# Values estimated by a neural network for possibly hypothetical materials (not first-principles results)

[ML-r2SCAN+rVV10 with HSE06 band edges] InGaAlSb3 (#44), point defect Sn_In, growth conditions most conducive to defect formation (remark: further charges may be stable): formation energy with Fermi level in mid gap = 0.34 eV